Estimated by a model fitted to DFT

Q: What does surrogate HSE06 give for an O_Se-Cu_i pair in zinc selenide?
A: The pair binding energy for O_Se^0 + Cu_i^- -> (O_Se–Cu_i)^- (energy released on pairing) is 0.41 eV.